{"compound": "V (110)/delafossite-type PdCoO2 (01−11)", "method": "ML-r²SCAN+rVV10", "remark": "this method failed a lab check", "W_sep [J/m²]": 4.71}
{"compound": "Ba5Se4S", "space_group": "Immm", "system": "N on Se's site", "method": "ML-HSE06", "remark": "further charges may be stable", "acceptor level (0/-) above Ev [eV]": 1.87}
{"compound": "Rh (111)/fluorite-type CeO2 (111)", "method": "ML-r²SCAN+rVV10 with HSE06 band edges", "ΦBn [eV]": 0.90}
{"compound": "a-Bi2O3–Al2O3–P2O5 (58 mol% Bi2O3, 32 mol% Al2O3, 10 mol% P2O5)", "method": "ML-r2SCAN", "remark": "a learned potential made the glass", "εs": 17.8}
{"compound": "ordered Ba0.5Sr0.5MgGeO4", "space_group": "Cm", "method": "ML-HSE06 with spin-orbit coupling where it matters, over all directions", "electron effective mass [m_0]": 0.40}
{"compound": "TaPd6Al", "space_group": "P63/mmc", "method": "ML-r²SCAN+rVV10", "predicted band gap [eV]": 0.00}
{"compound": "amorphous W33Sn32Al23Zn12 oxide", "method": "ML-r²SCAN+rVV10", "remark": "a learned potential made the glass", "Young's modulus (Y) [GPa]": 82}
{"compound": "YAg3Se3 (10-10) surface", "space_group": "P-31m", "system": "from the bulk band edges", "method": "ML-r2SCAN", "VBM depth below vacuum [eV]": 5.58}
{"compound": "Ca5Ge3O11", "space_group": "P-1", "system": "magnesium on the calcium site (Mg_{Ca})", "method": "ML-DD-RSH-CAM", "remark": "further charges may be stable", "acceptor level (0/-) above Ev [eV]": 6.61}
{"compound": "BaAg2F6", "space_group": "C2/c", "method": "ML-r2SCAN", "predicted band gap [eV]": 1.19}
{"compound": "Sc2Ga4WO12 (11-20) surface", "space_group": "R-3", "method": "ML-r2SCAN", "VBM depth below vacuum [eV]": 7.09}
{"compound": "NbRu (111)/AgYTe2 (100) Schottky contact", "method": "ML-r²SCAN+rVV10 with HSE06 band edges", "remark": "this method failed a lab check", "ΦBn [eV]": 0.84}